α-In2Se3 monolayer (octahedral In down) supported on Ag (111) | ML-r2SCAN+rVV10 with HSE06 band edges (remark: this method failed a lab check) | barrier height Φ_Bn: -0.55 eV
α-Al (110)/monoclinic Cu2GeSe3 (010) interface | ML-r2SCAN+rVV10 (remark: this method failed a lab check) | interfacial work of separation: 1.29 J/m2
(10-10) C6Mn2MoZr3 surface in P3m1, no. 156 | an ML model of the study of adsorption in HSE06 (starting from r2SCAN+rVV10's structures) | HSE06 ΔE_ads(S): -2.28 eV
Bi2ClNdO4 in C2/m, no. 12 | ML-hybrid DFT (HSE06) | ε_∞: 4.86